{"formula": "rhombohedral NaAlBr3Cl", "sg": "#160", "xc": "ML-r2SCAN+rVV10", "electron band mass [m₀]": 0.41}
{"formula": "monoclinic NaTaN2", "sg": "#13", "xc": "ML-r2SCAN meta-GGA", "electron band mass [m₀]": 0.75}
{"formula": "NiAl3V4O16", "sg": "P-1", "xc": "ML-r2SCAN+U", "electron band mass [m₀]": 13.6}
{"formula": "monoclinic Rb2K4Cu2O5", "sg": "#12", "xc": "ML-r2SCAN meta-GGA", "electron band mass [m₀]": 14.1}
{"formula": "tetragonal SrCaZrO4", "sg": "#107", "xc": "ML-r2SCAN meta-GGA", "electron band mass [m₀]": 0.64}
{"formula": "tetragonal Mg3Cd9Se4S8", "sg": "#115", "xc": "ML-r2SCAN meta-GGA", "electron band mass [m₀]": 0.191}
{"formula": "orthorhombic Y4TiSi2O9F6", "sg": "#63", "xc": "ML-r2SCAN meta-GGA", "electron band mass [m₀]": 6.3}
{"formula": "cubic AgMoF6", "sg": "#225", "xc": "ML-r2SCAN meta-GGA", "electron band mass [m₀]": 8.2}
{"formula": "tetragonal K3MgCl5", "sg": "#140", "xc": "ML-r2SCAN+rVV10", "electron band mass [m₀]": 0.45}
{"formula": "triclinic C6H6Sc2Br4N2", "sg": "#2", "xc": "ML-r2SCAN+rVV10", "electron band mass [m₀]": 11.8}
{"formula": "MnNiPa2O8", "sg": "C2/m", "xc": "ML-r2SCAN meta-GGA", "electron band mass [m₀]": 3.3}
{"formula": "orthorhombic LuBiTi2O7", "sg": "#46", "xc": "ML-r2SCAN+U", "electron band mass [m₀]": 2.62}
{"formula": "orthorhombic LiCdGaO3", "sg": "#21", "xc": "ML-r2SCAN meta-GGA", "electron band mass [m₀]": 0.32}
{"formula": "CsKF2", "sg": "R-3m", "xc": "ML-r2SCAN meta-GGA", "electron band mass [m₀]": 0.48}
{"formula": "monoclinic Rb3Pb2NpS6", "sg": "#12", "xc": "ML-r2SCAN+rVV10", "electron band mass [m₀]": 10.8}
{"formula": "Ba2SrV2O8", "sg": "R3m", "xc": "ML-r2SCAN meta-GGA", "electron band mass [m₀]": 3.3}
{"formula": "tetragonal Mg18Mn5Sn3C4O36", "sg": "#123", "xc": "ML-r2SCAN+U", "electron band mass [m₀]": 1.19}
{"formula": "RbAgThSe3", "sg": "Cmcm", "xc": "ML-r2SCAN+rVV10", "electron band mass [m₀]": 1.18}
{"formula": "rhombohedral Cs2TlScBr6", "sg": "#148", "xc": "ML-r2SCAN+rVV10", "electron band mass [m₀]": 2.44}
{"formula": "tetragonal YAsCu2O2S2", "sg": "#99", "xc": "ML-r2SCAN meta-GGA", "electron band mass [m₀]": 0.40}
{"formula": "hexagonal K3Al7Se9S3", "sg": "#173", "xc": "ML-r2SCAN meta-GGA", "electron band mass [m₀]": 0.39}
{"formula": "orthorhombic CsCaAlH6", "sg": "#66", "xc": "ML-r2SCAN meta-GGA", "electron band mass [m₀]": 0.50}
{"formula": "triclinic NaSr6O6F", "sg": "#1", "xc": "ML-r2SCAN meta-GGA", "electron band mass [m₀]": 0.46}
{"formula": "RbPr(SeO3)2", "sg": "Pnma", "xc": "ML-r2SCAN meta-GGA", "electron band mass [m₀]": 2.57}
{"formula": "rhombohedral Ga7Rh8RuF48", "sg": "#148", "xc": "ML-r2SCAN meta-GGA", "electron band mass [m₀]": 27.4}
{"formula": "trigonal LaAgCdAs2", "sg": "#156", "xc": "ML-r2SCAN meta-GGA", "electron band mass [m₀]": 0.238}
{"formula": "rhombohedral PbReO3F3", "sg": "#146", "xc": "ML-r2SCAN+rVV10", "electron band mass [m₀]": 3.9}
{"formula": "triclinic C10H9BrO2", "sg": "#2", "xc": "ML-r2SCAN+rVV10", "electron band mass [m₀]": 5.9}
{"formula": "triclinic ordered Ba0.5SrCa0.5SiO4", "sg": "#2", "xc": "ML-r2SCAN meta-GGA", "electron band mass [m₀]": 0.47}
{"formula": "orthorhombic Fr2WF8", "sg": "#44", "xc": "ML-r2SCAN meta-GGA", "electron band mass [m₀]": 19.4}
{"formula": "rhombohedral Zn2InTaO6", "sg": "#146", "xc": "ML-r2SCAN+U", "electron band mass [m₀]": 0.37}
{"formula": "tetragonal CsRhAuOF5", "sg": "#140", "xc": "ML-r2SCAN meta-GGA", "electron band mass [m₀]": 3.1}